Output of a DFT surrogate for real and hypothetical materials.

ML-DFT (r2SCAN) gives Sn2Ru3Nb2 (R3m, no. 160) (temperature: 300 K) a 100 × κ_C/(κ_P + κ_C) of 1.8. ML-r²SCAN+U gives Cs3KCrGa2F13 (P-1) a Θ_D from the first moment of the phonon DOS of 470 K. ML-r²SCAN+rVV10 predicts that MgNi2Pu (Pmma, no. 51) has an energy of cohesion of 4.13 eV per atom. ML-r²SCAN+rVV10 gives the ZrSi2(111)/Cu(111) interface (remark: this method failed a lab check) a work of adhesion (capped at twice the metal surface energy) of 2.59 J/m². ML-r²SCAN+rVV10 gives CaSb2 (Cmm2) an imaginary part of the dielectric constant due to interband transitions at 1.5 eV of 23.2. ML-r²SCAN+rVV10 with HSE06 band edges predicts that P63mc GaN(11-20) on R-3m KLaO2(10-14) has a conduction band offset of GaN with respect to KLaO2 of -0.74 eV. ML-r²SCAN+rVV10 predicts that Sr3B2N2 (P21/m, no. 11) has an electrical resistivity times electron MFP of 39.6 ×10⁻¹⁶ Ω m². ML-r²SCAN and r²SCAN+rVV10 gives C3H5ClO2SZn (P212121, no. 19) a high-frequency polarizability α_∞ of 12.9 Å³ per formula unit. ML-DFT (r2SCAN) predicts that Sc3B5Sb (Pmc21, no. 26) has a reflectance at a wavelength of 450 nm of 44.5 %. ML-hybrid DFT (HSE06) predicts that C5K16N2O11S2U (P-1, no. 2) has a predicted E_g^dir (with SOC) of 2.42 eV. ML-r²SCAN+U predicts that NiB4O7 (Cmcm) has a vibrational free energy F_vib at T = 50 K of 123.8 meV atom⁻¹. ML-r²SCAN+rVV10 predicts that CuMgP2S4 (P3121, no. 152) (temperature: 300 K) has a lattice component of thermal diffusivity of 1.33 mm²/s. ML-HSE06+SOC gives In0.5625Ga0.4375As/In0.25Al0.75As on InP(110) a predicted bandgap of In0.25Al0.75As of 1.73 eV. ML-DFT (r2SCAN) gives Bi2CrZr4 (I4/mcm, no. 140) a v_t of 2.38 km/s. ML-DFT (r2SCAN) gives Cu6ZrHf2 (P6/mmm, no. 191) a longitudinal wave velocity of 4.59 km/s. ML-DFT (r2SCAN) predicts that Sc6Y16Si7 (Fm-3m) has a vibrational free energy F_vib at T = 600 K of -165 meV atom⁻¹. ML-DFT (r2SCAN) predicts that Ni2MgSr2 (P4/mbm, no. 127) has an absorption cross section per unit volume of a small sphere in water from 400 to 700 nm of 22.3 μm²/μm³. ML-r²SCAN+SOC predicts that IrZrLiGe (F-43m, no. 216) has a conduction-electron spin splitting of 0.3 meV. ML-r²SCAN+U shifted to the HSE06 gap predicts that BeC4O4·4H2O (Cmcm, no. 63) has a photon energy at which the direct absorption coefficient reaches 1 μm⁻¹ of 4.86 eV. ML-hybrid DFT (HSE06) gives TaBa3As4 (Pnma, no. 62) a predicted band gap including spin-orbit coupling of 0.19 eV. ML-DFT (r2SCAN) predicts that Al3MgC3 (P63/mmc, no. 194) has an absorption cross section per unit volume of a small sphere in water from 700 to 1350 nm of 19.4 μm²/μm³. ML-r²SCAN+rVV10 predicts that SrB2C8N8 (P-3m1, no. 164) has a hole effective mass in the ab plane of 10.6 mₑ. ML-DFT (r2SCAN) gives SnSr2Se4 (Pbam, no. 55) an average elastic wave velocity v_m of 2.37 km/s. ML-r²SCAN with HSE06's shift gives a-In18.2Al17Ga2.8Zn2.4O59.5 (remark: a learned potential made the glass; this method failed a lab check) an index of refraction at 633 nm of 1.902. ML-DFT (r2SCAN) predicts that HfCo2Ge2 (I4/mmm) has a C13 of 120 GPa. ML-DFT (r2SCAN) predicts that V3SrO7 (Pmmn, no. 59) (temperature: 300 K) has a median mean free path of heat-carrying phonons of 12.0 nm. ML-DFT (r2SCAN) predicts that AuMg2LaGe (I4mm, no. 107) has a B/G ratio of 1.74. ML-DFT (r2SCAN) predicts that Ta3TiSr4O12 (C2/m, no. 12) has a vibrational free energy F_vib at T = 298 K of 25 meV atom⁻¹. ML-r²SCAN+rVV10 and r²SCAN predicts that CaZn2S3 (P-3m1, no. 164) has a frequency of the highest polar LO mode of 358 cm^-1. ML-r²SCAN+U shifted to the HSE06 gap predicts that WSrO3F2 (P-1, no. 2) has a photon energy at which the direct absorption coefficient reaches 10 μm⁻¹ of 6.10 eV. ML-DFT (r2SCAN) gives CuNa2F4 (P21/c, no. 14) a modulus of elasticity of 67 GPa. ML-r²SCAN+U gives InScBe2Te6 (R3, no. 146) (temperature: 300 K) a phonon frequency at which cumulative κ_lat reaches 50% of the total of 27.1 cm^-1.